Surrogate-model predictions

tetragonal strontium titanate, F–vacancy pair moving on the O sublattice, q = +1 by ML-estimated r2SCAN => migration barrier 1.75 eV